Surrogate-model predictions

## A-La2O3, (Cl_O–Al_La) defect complex
surrogate HSE06 results
remark: shallow levels aren't counted
(+3/+1) transition level above the valence band: 0.65 eV

## h-BN (P6_3/mmc, #194), (Zr_B–C_B) defect complex
ML-HSE06 results
remark: shallow levels aren't counted
(−1/−2) double acceptor level above the valence band: 5.25 eV

## m-HfO2, (Co_i–C_O) defect complex
surrogate HSE06 results
binding energy of the complex (C_O^-2 + Co_i^0 ⇌ (C_O–Co_i)^-2, energy released on pairing): 0.64 eV

## magnesium oxide (MgO) (Fm-3m, #225), (Ga_Mg–Fe_Mg) defect complex
ML-HSE06 results
binding energy of the complex (Fe_Mg^0 + Ga_Mg^-1 ⇌ (Fe_Mg–Ga_Mg)^-1, energy released on pairing): 0.44 eV

## GaP (F-43m), Ca migration by the interstitial mechanism, zinc-blende, charge +2
ML-estimated r²SCAN results
migration barrier: 1.46 eV

## α-quartz GeO2 (P3_121, #152), diffusion of interstitial Mo, q = +4
surrogate r²SCAN results
migration barrier: 1.41 eV

## 2H-MoS2 (P6_3/mmc, #194), (Nb_Mo–Ag_Mo) defect complex
surrogate HSE06 results
binding energy of the complex (Ag_Mo^-2 + Nb_Mo^-1 ⇌ (Ag_Mo–Nb_Mo)^-3, energy released on pairing): -0.71 eV

## α-quartz SiO2 (P3221), B on Si's site next to a vacancy of Si
ML-predicted HSE06 results
binding energy of the complex (B_Si^-1 + V_Si^-4 ⇌ (B_Si–V_Si)^-5, energy released on pairing): -2.08 eV

## 4H-SiC (P63mc), Pt on C's site next to interstitial Be
ML-HSE06 results
remark: shallow levels aren't counted
(0/−1) acceptor level above the valence band: 2.79 eV

## bixbyite Sc2O3 (Ia-3, #206), diffusion of interstitial Fe, q = +1
ML-estimated r²SCAN results
migration barrier: 1.08 eV

## diamond cubic Si (Fd-3m), Au on Si's site next to interstitial K
ML-predicted HSE06 results
remark: shallow levels aren't counted
(0/−1) acceptor level above the valence band: 0.84 eV

## 2H-WS2 (P63/mmc), Li on W's site next to interstitial S
ML-estimated HSE06 results
binding energy of the complex (Li_W^-3 + S_i^0 ⇌ (Li_W–S_i)^-3, energy released on pairing): 0.7 eV

## wurtzite GaN, (Be_i–Ta_Ga) defect complex
ML-estimated HSE06 results
remark: shallow levels aren't counted
(+2/+1) double donor level above the valence band: 2.94 eV

## beta-Ga2O3, (Mn_i–P_Ga) defect complex
surrogate HSE06 results
remark: shallow levels aren't counted
(+4/+3) transition level above the valence band: 2.01 eV

## zincite (ZnO), (V_Zn–C_Zn) defect complex
ML-HSE06 results
remark: shallow levels aren't counted
(+2/+1) double donor level above the valence band: 0.09 eV

## zinc-blende ZnSe (F-43m, #216), vacancy-assisted diffusion of substitutional I on Se sites, q = -1
estimated r²SCAN results
migration barrier: 2.65 eV

## C (Fd-3m), S on C's site next to Te on C's site
ML-estimated HSE06 results
remark: shallow levels aren't counted
(+1/0) donor level above the valence band: 3.02 eV

## cubic Y2O3, (V_O–Ga_Y) defect complex
estimated HSE06 results
remark: shallow levels aren't counted
(−2/−3) triple acceptor level above the valence band: 5.52 eV

## wurtzite AlN (P63mc), I on N's site next to interstitial H
ML-HSE06 results
binding energy of the complex (neutral defects, energy released on pairing): 3.1 eV

## cubic BAs (F-43m, #216), (Sc_B–As_B) defect complex
estimated HSE06 results
binding energy of the complex (neutral defects, energy released on pairing): 0.12 eV

## alpha-Al2O3, (Ta_Al–Ca_Al) defect complex
ML-HSE06 results
binding energy of the complex (Ca_Al^0 + Ta_Al^+2 ⇌ (Ca_Al–Ta_Al)^+2, energy released on pairing): 0.47 eV

## HfZrO4 (Pc), As on O's site next to Y on Zr's site, an ordered alloy
ML-estimated HSE06 results
remark: shallow levels aren't counted
(+6/+4) transition level above the valence band: 1.22 eV

## zinc-blende GaAs, (Sn_Ga–In_Ga) defect complex
estimated HSE06 results
binding energy of the complex (neutral defects, energy released on pairing): -0.02 eV

## 2H-WSe2, (Li_W–Cl_Se) defect complex
ML-estimated HSE06 results
remark: shallow levels aren't counted
(0/−1) acceptor level above the valence band: 0.45 eV

## Cu2O (Pn-3m), Be on Cu's site next to W on Cu's site
estimated HSE06 results
remark: shallow levels aren't counted
(+2/+1) double donor level above the valence band: 0.9 eV

## bixbyite In2O3 (Ia-3, #206), (Ni_i–Be_In) defect complex
ML-HSE06 results
binding energy of the complex (EF = Ev + Eg/2, energy released on pairing): 1.93 eV

## ceria (CeO2), vanadium in an interstitial position neighboring Na in an interstitial position
ML-estimated HSE06 results
remark: shallow levels aren't counted
(+5/+4) transition level above the valence band: 1.1 eV

## Si3N4 (P63/m), C migration by the vacancy mechanism, β-phase, on N's site, paired with a vacancy of N, charge +2
surrogate HSE06 results
migration barrier: 4.06 eV

## rutile SnO2, (Mg_Sn–Mg_Sn) defect complex
ML-estimated HSE06 results
binding energy of the complex (Mg_Sn^-1 + Mg_Sn^-1 ⇌ (Mg_Sn–Mg_Sn)^-2, energy released on pairing): 0.88 eV

## diamond-cubic Ge (Fd-3m, #227), vanadium in an interstitial position neighboring substitutional Sb
ML-HSE06 results
remark: shallow levels aren't counted
(+1/0) donor level above the valence band: 0.63 eV

## sinoite (Si2N2O), (Cr_i–In_Si) defect complex
ML-HSE06 results
binding energy of the complex (In_Si^-1 + Cr_i^+2 ⇌ (In_Si–Cr_i)^+1, energy released on pairing): 2.18 eV

## fluorite-type NiSi2 (Fm-3m, #225), vacancy-assisted diffusion of substitutional Zn on Si sites
ML-estimated r²SCAN results
migration barrier: 1.98 eV